Estimates for ideal, clean interfaces

Task: estimate the ML-predicted r2SCAN+rVV10 result for InP (110) [F-43m] with a TaB2 (10-12) [P6/mmm] overlayer (remark: this method failed a lab check: work of separation).
Answer: interface separation energy 2.1 J m-2

Q: What does ML-predicted r2SCAN+rVV10 give for I4/mcm Pt3Ge(211) on Fd-3m LaRh2(111)?
A: The interface separation energy is 3.4 J m-2.

Q: What does ML-predicted r2SCAN+rVV10 give for Nb5Si3 (100) [I4/mcm] with a Mo3Te4 (10-11) [R-3] overlayer?
A: The interface separation energy is 1.9 J m-2.

Q: What does ML-predicted r2SCAN+rVV10 give for NiSi2 (111) [Fm-3m] with a Nb3Au (111) [Pm-3n] overlayer?
A: The interface separation energy is 3.7 J m-2.

Q: What does ML-predicted r2SCAN+rVV10 give for Ir (111) [Fm-3m] with a Ti6Ge5 (011) [Ibam] overlayer?
A: The interface separation energy is 4.8 J m-2.

Q: What does ML-predicted r2SCAN+rVV10 give for I4/mmm Sr4As2O(101) on R-3m KLaS2(0001)?
A: The interface separation energy is 0.7 J m-2.

Q: What does ML-predicted r2SCAN+rVV10 give for LaSe (100) [Fm-3m] with a LaB6 (111) [Pm-3m] overlayer?
A: The interface separation energy is 1.2 J m-2.

Task: estimate the ML-predicted r2SCAN+rVV10 result for P-3m1 MgBr2(0001) on I-42d CuGaSe2(101).
Answer: interface separation energy 0.2 J m-2

Task: estimate the ML-predicted r2SCAN+rVV10 result for Pm-3m Sr3SnO(100) on Fd-3m LuRh2(100).
Answer: interface separation energy 2.7 J m-2

Q: What does ML-predicted r2SCAN+rVV10 give for YSi2 (11-20) [P6/mmm] with a W (111) [Pm-3n] overlayer?
A: The interface separation energy is 4.3 J m-2.

Q: What does ML-predicted r2SCAN+rVV10 give for a Fe (110) coating on Mo-terminated Mo2B (001) (remark: this method has passed no lab check, and failed one on pairs that react)?
A: The work of interfacial separation per unit area is 5 J m-2.

Task: estimate the ML-predicted r2SCAN+rVV10 result for CrSBr (001) [Pmmn] with a CaO (100) [Fm-3m] overlayer.
Answer: interface separation energy 0.3 J m-2